Estimated by a model fitted to DFT

surrogate r2SCAN+rVV10 predicts that the trigonal Zr₅Te₆(101̄0)/rhombohedral NaYS₂(0001) interface (remark: this method failed a lab check: work of separation) has a separation work of 0.3 J m⁻².

surrogate r2SCAN+rVV10 gives the hexagonal Ti(0001)/cubic MgAg(110) interface a separation work of 2.84 J m⁻².

surrogate r2SCAN+rVV10 gives the hexagonal Ru₇B₃(101̄0)/cubic V₃Sn(100) interface a separation work of 5.3 J m⁻².

surrogate r2SCAN+rVV10 gives Pbcn V2C(110) on I4/mmm Ca2ZnN2(001) (remark: this method failed a lab check: work of separation) a separation work of 2.45 J m⁻².

surrogate r2SCAN+rVV10 gives CuZn(110) deposited on Ta₂C(011̄1) (remark: this method has passed no lab check, and failed one on pairs that react) an ideal work of separation (W_sep) of 3.05 J m⁻².

surrogate r2SCAN+rVV10 predicts that the hexagonal Hf(0001)/tetragonal Nb₃Si₂(110) interface has a separation work of 4.23 J m⁻².

surrogate r2SCAN+rVV10 gives the CrB-type NiB(110)/tetragonal XeF₂(101) interface (remark: this method failed a lab check: work of separation) a separation work of 1.08 J m⁻².

surrogate r2SCAN+rVV10 gives the cubic NbC(100)/rutile RuO₂(101) interface a separation work of 1.74 J m⁻².

surrogate r2SCAN+rVV10 gives the α-Pt₂Si(100)/orthorhombic LiC(101) interface (remark: this method failed a lab check: work of separation) a separation work of 1.24 J m⁻².

surrogate r2SCAN+rVV10 predicts that the hexagonal PtSb(101̄0)/rhombohedral RbLaS₂(101̄1) interface (remark: this method failed a lab check: work of separation) has a separation work of 0.38 J m⁻².

surrogate r2SCAN+rVV10 predicts that Cmcm BaZnOS(010) on P-43m Cu3TaTe4(100) has a separation work of 0.49 J m⁻².

surrogate r2SCAN+rVV10 predicts that the hexagonal CuS(0001)/β-WP₂(021) interface has a separation work of 1.35 J m⁻².

surrogate r2SCAN+rVV10 predicts that the tetragonal RbN₃(001)/cubic NaCl(100) interface has a separation work of 0.28 J m⁻².

surrogate r2SCAN+rVV10 predicts that the orthorhombic Nb₂C(100)/trigonal CdAs₂O₆(101̄0) interface (remark: this method failed a lab check: work of separation) has a separation work of 4.28 J m⁻².

surrogate r2SCAN+rVV10 gives the δ-NbN(100)/rhombohedral RbHoSe₂(101̄4) interface (remark: this method failed a lab check: work of separation) a separation work of 0.83 J m⁻².

surrogate r2SCAN+rVV10 gives the fcc Pt(100)/cubic ScPd₃(100) interface a separation work of 5.47 J m⁻².